Estimated by a model fitted to DFT

formula; space group; system; method; result
monoclinic ZrO2; P21/c; Hf on Zr's site next to Mn on Zr's site; estimated HSE; pairing energy ((Hf_Zr–Mn_Zr)[1−] from Hf_Zr[0] + Mn_Zr[1−], positive = bound) 0.01 eV
2H-aluminum nitride; -; Si–Mg defect pair (Si_N–Mg_Al); ML-HSE; pairing energy (neutral defects, positive = bound) 2.23 eV
tetragonal rutile tin dioxide; -; Zr–Si defect pair (Zr_Sn–Si_Sn); ML-estimated HSE; pairing energy (neutral defects, positive = bound) 0.17 eV
α-aluminum oxide; -; Si–Cu defect pair (Si_Al–Cu_Al); ML-HSE; pairing energy ((Cu_Al–Si_Al)[2+] from Cu_Al[1+] + Si_Al[1+], positive = bound) -0.06 eV
C (carbon); Fd-3m, no. 227; Si–Ag defect pair (Si_C–Ag_C); surrogate HSE; pairing energy ((Ag_C–Si_C)[1+] from Ag_C[1+] + Si_C[0], positive = bound) 1.37 eV
α-quartz silica; P3221, no. 154; S–Lu defect pair (S_O–Lu_Si); ML-HSE; pairing energy (neutral defects, positive = bound) 1.98 eV
CuAu-I ordered InGaAs2; -; vacancy–La defect pair (V_Ga–La_In), ordered alloy; surrogate HSE; pairing energy (n-type limit, EF = Ec, positive = bound) 0.21 eV
4H-SiC; P63mc; As on C's site next to Ti on Si's site; ML-predicted HSE; pairing energy (n-type limit, EF = Ec, positive = bound) 1.14 eV